Compound, Symmetry, System, Functional, Ionization potential [eV]
TiO2, Pnma, (0 0 1) surface plane, ML-DFT (r2SCAN), 7.94
Na2MnS2, Ibam, (2 1 0) surface plane, ML-DFT (r2SCAN), 3.80
Li2AgF5, C2/c, (1 0 0) surface plane, ML-DFT (r2SCAN), 8.01
Be35ReO36, Cm, (0 1 0) surface plane, ML-r2SCAN+U, 3.92